Approximate values: calculated results with some random noise added.

Method: approximate r²SCAN; property: ΔE_seg (GaAs bulk → interface); structure: Se replacing As or P at the interface of In0.5Ga0.5P grown on GaAs(001) (1.56×10¹⁴ cm⁻²); value: -0.1 eV.
If you need the metastable trap depth Ec − Et (0/-) for Ca on La's site next to a vacancy of Al in rhombohedral LaAlO3 (R-3c) (remark: the host may rearrange around Ca_La–v_Al(0)), approximate HSE gives about 3.91 eV.
Density functional theory with approximate r²SCAN puts the solute energy relative to the main interface site (substituted for Ge, second atomic layer on the Si0.5Ge0.5 side) for a substitutional Zn impurity (Ge or Si site) at the Si0.5Ge0.5-on-Si(111) interface (1.95×10¹⁴ cm⁻²) (remark: the alloy is an ordered stand-in) at about 0.1 eV.
The short answer is that the approximate r²SCAN unrelaxed W_sep for the NbTi/SiO2 interface (remark: a learned potential made the glass) is 2.91 J m⁻².
The approximate r2SCAN (VASP, unrelaxed, k points: 4) prediction for the shift in the Schottky barrier for electrons of As for Ge in plane 3 (site 1, with 4 Ge as neighbours) at a contact of amorphous Ti0.50Ge0.50 on Ge, sample 2 is about -0.55 eV.
The approximate r²SCAN E_seg per defect for the Cu Σ3(110) twist GB containing a monovacancy on the small-volume site is about -0.91 eV.
What does approximate r²SCAN give for the acceptor ionization energy (0/-) of substitutional yttrium on the aluminum site adjacent to substitutional zinc on the aluminum site in wurtzite AlN (#186)? about 0.60 eV.
Using approximate HSE, we find that the metastable trap depth Ec − Et (-/2-) for substitutional nitrogen on the oxygen site adjacent to an aluminum monovacancy in θ-Al2O3 (remark: N_O–v_Al can rearrange into a lower defect) is about 3.92 eV.
Turning to substitutional niobium on the hafnium site adjacent to interstitial hydrogen in monoclinic HfO2 (#14), the approximate HSE trap level Et − Ev (+/0) amounts to 4.0 eV.
The value we adopt for the approximate r²SCAN upper bound to the energy barrier for migration in three dimensions of Al_i diffusion in β-Ga2O3 (q = +3) is about 1.29 eV.
We report the approximate r²SCAN ΔE_seg (GaN bulk → interface) for interstitial Cu at the In0.25Ga0.75N/GaN(0001) interface (2.85×10¹⁴ cm⁻²) as about -0.5 eV.
For a silicon-on-hafnium antisite defect adjacent to a silicon-on-hafnium antisite defect in hafnon (HfSiO4) (remark: Si_Hf–Si_Hf(+4) may not be converged), we find the approximate HSE trap depth Ec − Et (4+/3+) to be 7.0 eV.
Next is diffusion of the Mo_Cu-V_Cu complex in fcc Cu, where approximate r²SCAN puts the vacancy formation energy at about 1.27 eV.
Based on approximate r²SCAN, the trap level Et − Ev (0/2-) for substitutional scandium on the hafnium site adjacent to substitutional scandium on the hafnium site in ferroelectric orthorhombic HfO2 is estimated at about 0.56 eV.
The acceptor ionization energy (0/-) for substitutional magnesium on the aluminum site adjacent to an oxygen monovacancy in rhombohedral perovskite LaAlO3, according to approximate PBE0, is 3.81 eV.
Next is B_i diffusion in rutile SnO2 (q = +3), where approximate HSE puts the barrier to migration in the [0 0 1] direction at about 1.12 eV.
With approximate r²SCAN, the association energy (energy released on pairing) for B_Mg′ + Sc_Mg^{•} → (B_Mg–Sc_Mg)^{×} for substitutional boron on the magnesium site adjacent to substitutional scandium on the magnesium site in rock-salt MgO is about 0.6 eV.
